interface between Au(111) and Ti-terminated Ti5Si3(10−11) by ML-r2SCAN+rVV10 (remark: this method failed a lab check) -> work of separation 3.35 J/m²